Machine-learning estimates, not calculations

{"compound": "Ag(100) [Fm-3m] on Ni3Se2(10-11) [R32]", "method": "surrogate r²SCAN+rVV10", "work of separation (WoS) [J m⁻²]": 1.4}
{"compound": "V3Sn(100) [Pm-3n] on Nb5Se4(110) [I4/m]", "method": "surrogate r²SCAN+rVV10", "work of separation (WoS) [J m⁻²]": 1.9}
{"compound": "Si3N4(10-10) [P31c] on Bi2Al4O9(010) [Pbam]", "method": "surrogate r²SCAN+rVV10", "work of separation (WoS) [J m⁻²]": 2.7}
{"compound": "Tc(0001) [P63/mmc] on HoTe(100) [Fm-3m]", "method": "surrogate r²SCAN+rVV10", "work of separation (WoS) [J m⁻²]": 2.3}